To the reader: each result here is what a machine-learned model estimates the named functional would give, not a calculation or measurement. Some random noise has been added.

With exchange and correlation described by ML-predicted HSE06, the binding energy (positive if they attract) (between neutral defects) for the Cr_i–C_i complex in diamond-cubic germanium (Fd-3m) is 2.3 eV.
For the interstitial detachment energy (cost of moving the added interstitial far from the cluster, all species neutral) of a vacancy decorated with four C on adjacent substitutional sites in diamond-cubic Ge (Fd-3m) with an extra Co atom between lattice sites attached, ML-predicted HSE06 yields 2.0 eV.
Method: ML-predicted HSE06; property: binding energy (positive if they attract) (between neutral defects); structure: the (Ru_{i}–O_{Si}) defect complex in zinc-blende Si0.5Ge0.5 (an ordered alloy); value: about 1.9 eV.
Density functional theory with ML-predicted HSE06 puts the binding energy (neutral defects, positive = bound) for a N–H defect pair (N$_\text{Ge}$–H$_\text{i}$) in diamond-cubic Ge (Fd-3m, no. 227) at 2.2 eV.
Based on ML-predicted HSE06, the Eb (neutral pair from neutral constituents, positive if bound) for the La–Ta complex (La_{Ge}–Ta_{i}) in zinc-blende Si0.5Ge0.5 (ordered alloy) is estimated at about 2.4 eV.
The table lists the ML-predicted HSE06 binding energy (positive if they attract) (between neutral defects) for Cu_Si–Au_Si in zinc-blende Si0.5Ge0.5 (an ordered alloy) as 0.63 eV.
The ML-predicted HSE06 data give the Eb for neutral defects (energy released on pairing) for interstitial Ni next to interstitial S in diamond cubic Si (Fd-3m) as 1.21 eV.
Method: ML-predicted HSE06; property: interstitial-to-cluster binding energy; structure: the complex formed when Na at an interstitial site joins a vacant site bordered by three S in substitutional positions in α-germanium (remark: all defects neutral); value: 2.7 eV.
As for Re on Ge's site next to interstitial Ta in zinc-blende SiGe (F-43m, an ordered alloy), the association energy for neutral pair from neutral constituents (positive = bound) with ML-predicted HSE06 comes out at about 2.2 eV.
This section concerns Zn at an interstitial site trapped by a monovacancy with one In substituted in its first shell in Ge, whose trap binding energy (last interstitial only, all species neutral, positive if trapped) in ML-predicted HSE06 is 3.2 eV.
For reference, the ML-predicted HSE06 complex binding energy (positive means attraction) for neutral pair from neutral constituents for a germanium vacancy complexed with a palladium atom occupying a germanium lattice site in zinc-blende GeSi (ordered alloy) is about 2.32 eV.
In the ML-predicted HSE06 description of a Sc–Pd defect pair (Sc_Ge–Pd_i) in zinc-blende SiGe (alloy with ordered site occupancy), the binding energy Eb (neutral defects, energy cost of separating the pair) is 2.5 eV.
